Estimates for ideal, clean interfaces

P6/mmm BaAg5(11-21) on I4/mcm Nb5Si3(101) was studied in ML-estimated r2SCAN+rVV10, where its ideal work of separation equals 2.55 J/m2.
Pd$_3$Te$_2$(010)/YP(100) was studied in ML-estimated r2SCAN+rVV10, where its ideal work of separation equals 1.59 J/m2.
R-3c LaCuO3(10-14) on P63/mmc Nb2GaC(0001) was studied in ML-estimated r2SCAN+rVV10, where its ideal work of separation equals 6.09 J/m2.
Co$_2$MnSn(100)/PdHg(101) was studied in ML-estimated r2SCAN+rVV10, where its ideal work of separation equals 3.14 J/m2.
Within ML-estimated r2SCAN+rVV10, Fm-3m RbBr(100) on P21/m TiS3(001) is found to have an ideal work of separation of 0.25 J/m2.
Zr$_5$Si$_3$(10-11)/MnGa(001) was studied in ML-estimated r2SCAN+rVV10, where its ideal work of separation equals 3.22 J/m2.
CsGeI$_3$(11-20)/tetragonal GeO$_2$(100) was studied in ML-estimated r2SCAN+rVV10, where its ideal work of separation equals 0.3 J/m2.
Within ML-estimated r2SCAN+rVV10, P6/mmm TaB2(10-11) on P63mc CdSe(0001)B (remark: this method failed a lab check: work of separation) is found to have an ideal work of separation of 0.96 J/m2.
Within ML-estimated r2SCAN+rVV10, I4/mmm NbPd3(101) on P6/mmm LaCu2(10-10) is found to have an ideal work of separation of 4.26 J/m2.
Os(10-10)/CoSn(10-10) was studied in ML-estimated r2SCAN+rVV10, where its ideal work of separation equals 4.78 J/m2.
Tm(10-10)/TaRu(101) was studied in ML-estimated r2SCAN+rVV10, where its ideal work of separation equals 3.5 J/m2.
TaP(001)/polar orthorhombic ZrO$_2$(100) was studied in ML-estimated r2SCAN+rVV10 (remark: this method failed a lab check: work of separation), where its ideal work of separation equals 2.94 J/m2.
Within ML-estimated r2SCAN+rVV10, GaP(110)/Gd$_2$O$_3$(110) is found to have an ideal work of separation of 1.3 J/m2.
Within ML-estimated r2SCAN+rVV10, P6222 TaGe2(10-10) on Fm-3m Pd(111) is found to have an ideal work of separation of 3.94 J/m2.
Within ML-estimated r2SCAN+rVV10, Rh(110)/Sr$_2$Si(001) (remark: this method failed a lab check: work of separation) is found to have an ideal work of separation of 2.83 J/m2.
tetragonal YSi$_2$(103)/Re(0001) was studied in ML-estimated r2SCAN+rVV10, where its ideal work of separation equals 3.49 J/m2.